Rough figures, taken from calculations and perturbed at random.

Approximate r2SCAN with HSE06 band edges | Nb$_5$Sb$_4$ on a CdSe (0001) substrate (remark: this method failed its lab check) | p-type barrier height | 1.79 eV
The table lists the approximate HSE06 three-dimensional migration energy for sulfur diffusing interstitially in tetragonal SrTiO$_3$ (net charge 0) as about 0.78 eV.
Within the approximate HSE06 approximation, the three-dimensional migration energy for hydrogen diffusing interstitially in zinc-blende BN (singly negative) takes the value about 1.45 eV.
Here the E$_{mig}$ along [0 0 1] for copper diffusing interstitially in rutile GeO$_2$ (singly positive) is given by approximate HSE06 as 0.0 eV.
At the approximate PBE0 level, the transition level (2+/0) above E$_v$ for a defect pair of a silicon-on-germanium substitution and an oxygen monovacancy (Si$_\text{Ge}$–V$_\text{O}$) in quartz-type GeO$_2$ (remark: Si_Ge–v_O(+2) may not be converged) is about 4.05 eV.
For the binding energy E$_b$ (positive if bound) for (C$_\text{O}$–C$_\text{O}$)$^{2+}$ formed from C$_\text{O}^{0}$ + C$_\text{O}^{2+}$ for a defect pair of a carbon-on-oxygen substitution and a carbon-on-oxygen substitution (C$_\text{O}$–C$_\text{O}$) in HfZrO$_4$ (Pc, ordered alloy) (remark: a level of C_O–C_O may be missing), the approximate r2SCAN value is about 5.92 eV.
Method: approximate r2SCAN; property: relative energy of the most stable configuration found at 4.54 Å separation (q = -2, closest pair set to zero); structure: a defect pair of an indium-on-hafnium substitution and a lanthanum-on-hafnium substitution (In$_\text{Hf}$–La$_\text{Hf}$) in monoclinic HfO$_2$; value: about 0.00 eV.
This section concerns a defect pair of a nitrogen-on-oxygen substitution and an oxygen monovacancy (N$_\text{O}$–V$_\text{O}$) in monoclinic HfO$_2$ (remark: the host may rearrange around N_O–v_O(+7); N_O–v_O(+7) may not be converged; N_O–v_O(+6) may not be converged), whose transition level (7+/6+) above E$_v$ in approximate HSE06 is 0.19 eV.
The approximate r2SCAN (Ansatz, on a learned potential's structure, coarse mesh) ΔE$_{seg}$ per defect for the Rh Σ19(331) GB with N_i at site 1 is -1.1 eV.
The approximate r2SCAN functional places the three-dimensional migration energy for iron diffusing interstitially in bixbyite In$_2$O$_3$ (doubly positive, unpaired electrons: 4) at 0.8 eV.
What does approximate r2SCAN give for the segregation energy from bulk Si$_{0.75}$Ge$_{0.25}$ of Al in place of Ge or Si at the interface of Si0.75Ge0.25 on Si(001) (1.69×10¹⁴ per cm²) (remark: the alloy is an ordered stand-in)? about 0.0 eV.
Note that the approximate PBE0 transition level (6+/5+) above E$_v$ for a defect pair of a carbon-on-oxygen substitution and a tungsten-on-indium substitution (C$_\text{O}$–W$_\text{In}$) in bixbyite In$_2$O$_3$ (remark: C_O–W_In(+6) has rearranged away from the named sites; the host may rearrange around C_O–W_In(+6); C_O–W_In(+6) may not be converged; C_O–W_In(+5) has rearranged away from the named sites; the host may rearrange around C_O–W_In(+5); C_O–W_In(+5) may not be converged; a level of C_O–W_In may be missing) is about 1.6 eV.
The table lists the approximate r2SCAN+rVV10 with HSE06 band edges n-type barrier height for W (110)/ScN (001) as 0.14 eV.
